Calculated results with some random noise added

Compound	Space group	Case	Theory	Remark	Result
4H-SiC	-	substitutional Ge impurity at the Si site complexed with a substitutional Ga impurity at the Si site (Ge_Si–Ga_Si)	approximate DFT-HSE06	Ga_Si–Ge_Si(+1) may not be converged; at or just beyond a band edge in HSE06	Ec − ε(+/0) 2.97 eV
HfO2	Pca21	C on O's site next to La on Hf's site	approximate DFT-HSE06	-	binding energy of the complex (C_O⁺ + La_Hf⁻ → (C_O-La_Hf)⁰, > 0 is attractive) 0.92 eV